# Properties predicted by machine learning for possibly hypothetical materials (not simulated directly)

Task: estimate the ML-r2SCAN+rVV10 result for Lu–Hf–O glass (20.2 at.% Lu, 16.5 at.% Hf and 63.3 at.% O) (remark: a learned potential made the glass).
Answer: E_form -3.75 eV atom⁻¹